Machine-learning estimates, not calculations

estimated HSE06 hybrid DFT predicts that chromium interstitial migration in rutile germania (net charge 0) has a migration barrier of 1.03 eV. surrogate r2SCAN meta-GGA gives diffusion of the Ti(C)-Vac(C) complex in 3C-silicon carbide (singly positive) a migration barrier of 5.86 eV.